{"compound": "SrAs3", "space_group": "C2/m", "system": "(010) surface", "method": "ML-DFT (r2SCAN)", "work function [eV]": 3.70}
{"compound": "B2 Mg1 O6 Sr2", "space_group": "No. 12", "system": "(001) surface plane, from the bulk band edges", "method": "ML-DFT (r2SCAN)", "ionization potential [eV]": 4.18}
{"compound": "Pb5ZnGa6S15", "space_group": "Ama2", "method": "ML-DFT (r2SCAN)", "formation energy [eV per atom]": -0.78}
{"compound": "HgIn2O4", "space_group": "C2/c", "method": "ML-r2SCAN+U and HSE06", "static dielectric constant": 11.6}